We used a machine-learned model to estimate what the named method would give for every value below; these are not calculations or measurements. Some random noise has been added.

Result for Co at a site normally held by Si and one Ca atom in place of a host Si atom side by side in SiGe, ordered as zinc blende (the real alloy is random), ML-HSE06 level, pair binding strength (energy by which the neutral pair lies below its separate neutral constituents): 1.1 eV.
As for a vacant site bordered by two In and two C in substitutional positions in Si (Fd-3m) (remark: all defects neutral), the overall binding energy with ML-HSE06 comes out at about 3.7 eV.
In the ML-HSE06 description of an interstitial Cl atom as a nearest neighbour of a substitutional Ti atom in Ge, the binding energy (cost of moving the two defects far apart, all species neutral) is 1.1 eV.
The table lists the ML-HSE06 neutral complex binding energy for the Nb interstitial in the first coordination shell of Cu occupying one Si site in Si as 2.2 eV.
The ML-HSE06 functional places the binding energy for the 1NN complex of a single Au interstitial with the Nb-on-Si substitution in SiGe, ordered as zinc blende (the real alloy is random) (remark: all defects neutral) at 1.6 eV.
The binding energy (cost of moving the two defects far apart, all species neutral) obtained with ML-HSE06 for the first-neighbour pair formed by the P_Ge substitutional defect and the As-on-Ge substitution in SiGe, ordered as zinc blende (the real alloy is random) is 0.3 eV.
For the As2V complex in Ge, the ML-HSE06 cluster binding energy (isolated neutral vacancy and dopants minus the neutral cluster) is 3.36 eV.
The pair binding energy for a defect pair in SiGe, ordered as zinc blende (the real alloy is random) with B at an interstitial site next to one Be atom in place of a host Si atom (remark: all defects neutral), according to ML-HSE06, is 1.9 eV.
The short answer is that the ML-HSE06 incremental binding energy (separate cluster and interstitial minus the combined complex, all neutral) for the complex formed when interstitial Cu joins the Mg3V cluster in germanium is 2.20 eV.
Checked the ML-HSE06 binding energy (drop in energy from two distant neutral defects to one neutral pair) for the nearest-neighbour pair of the In_Si substitutional defect and an extra Nb atom between lattice sites in SiGe, ordered as zinc blende (the real alloy is random) and got about 1.4 eV.
The entry for a complex of C at a site normally held by Ge and interstitial Ni at nearest-neighbour separation in Ge records the ML-HSE06 neutral binding energy (referenced to the two isolated neutral defects, positive if pairing is favoured) as about 0.4 eV.
Using ML-HSE06, we find that the neutral complex binding energy for a pair of adjacent defects in Si comprising a substitutional vanadium atom and substitutional Nb on the Si site is about 2.0 eV.
System: the dopant-decorated vacancy MgV in germanium after capturing the Pt_i defect; functional: ML-HSE06; interstitial detachment energy (cost of moving the added interstitial far from the cluster, all species neutral): 3.2 eV.
We consider a pair of adjacent defects in germanium comprising substitutional Hf on the Ge site and a substitutional Se atom (remark: all defects neutral), for which the ML-HSE06 pairwise binding energy is about 1.40 eV.
